# Properties predicted by machine learning for possibly hypothetical materials (not calculations)

Ag2HgSnTeSe3 in P1 by ML-HSE06+D3 => predicted bandgap 0.7 eV
AuSbF6 in Fm-3m, No. 225 by ML-HSE06 hybrid DFT => predicted bandgap 1.8 eV
MgSnAs2 in I-42d, No. 122 by an ML model of an optimally tuned hybrid with spin-orbit coupling => predicted bandgap 1.4 eV
Ta2V4O9 in P-3c1, No. 165 by ML-HSE06 hybrid DFT => predicted bandgap 2.3 eV
TiNbN3 in R-3c by ML-HSE06 hybrid DFT => predicted bandgap 0.8 eV
ZnTiO3 in P-1 by ML-HSE06 hybrid DFT => predicted bandgap 5.1 eV
Sc4SiAs2S in P2/m, No. 10 by ML-HSE06 hybrid DFT => predicted bandgap 0.0 eV
Sr2BaBN3 in P4/mmm, No. 123 by ML-HSE06 hybrid DFT => predicted bandgap 1.6 eV
Ag2MgGeO4 in I-4, No. 82 by ML-GW (G0W0 from r2SCAN) => predicted bandgap 2.3 eV
Ca12SnBi12As2 in P42/nmc, No. 137 by ML-HSE06 hybrid DFT => predicted bandgap 0.0 eV
Na2Te3SeN2O16 in P1 by ML-HSE06 hybrid DFT => predicted bandgap 4.0 eV
C12H12K2O14Rb2 in P-1 by ML-HSE06 hybrid DFT => predicted bandgap 6.3 eV
KScGeO4 in I4mm, No. 107 by ML-HSE06 hybrid DFT => predicted bandgap 4.8 eV
Zn2Cd4SiGe2S6 in Pmn21 by ML-HSE06 hybrid DFT => predicted bandgap 1.4 eV
Mg3MoN4 in Pmn21, No. 31 by ML-HSE06 hybrid DFT => predicted bandgap 4.3 eV
PH26C18SN6 in Pc, No. 7 by ML-HSE06 hybrid DFT => predicted bandgap 2.6 eV
KCaBiF6 in Cmcm, No. 63 by ML-HSE06 hybrid DFT => predicted bandgap 6.2 eV
Fr2AgPuBr6 in Fm-3m by ML-HSE06 hybrid DFT => predicted bandgap 3.3 eV
Cs5Ti4O6F9 in Cm by ML-GW (G0W0 from r2SCAN) => predicted bandgap 5.2 eV
Li4CrAsO6 in P21/c, No. 14 by ML-HSE06 hybrid DFT => predicted bandgap 4.7 eV
MgZrAs2Se6 in R-3m, No. 166 by ML-HSE06 hybrid DFT => predicted bandgap 0.9 eV
Rb2MgS2 in Ibam, No. 72 by ML-HSE06 hybrid DFT => predicted bandgap 3.8 eV
Fe3CoSn5Sb2Te12 in I4/mmm, No. 139 by ML-HSE06 hybrid DFT => predicted bandgap 0.0 eV
Li3Cr2GaFe3Se6O5 in R3, No. 146 by ML-HSE06 hybrid DFT => predicted bandgap 1.1 eV
Bi2Si2O7 in P-1, No. 2 by ML-HSE06 hybrid DFT => predicted bandgap 4.6 eV
Cs6AgGe8 in Fmm2, No. 42 by ML-HSE06 hybrid DFT => predicted bandgap 1.1 eV
ScSn2SbTe8 in R-3m, No. 166 by ML-HSE06 hybrid DFT => predicted bandgap 0.0 eV
NaPbAsCl6 in P312, No. 149 by ML-HSE06 hybrid DFT => predicted bandgap 3.9 eV
VZnSiGe in F-43m, No. 216 by ML-HSE06 hybrid DFT => predicted bandgap 0.0 eV
PbHf2O6 in Pbcn by ML-HSE06 with spin-orbit coupling => predicted bandgap 3.5 eV
TeIn16Se7Rh16 in C2 by ML-HSE06 hybrid DFT => predicted bandgap 0.0 eV
Ca2AlSbO6 in P-6m2 by ML-HSE06 hybrid DFT => predicted bandgap 4.8 eV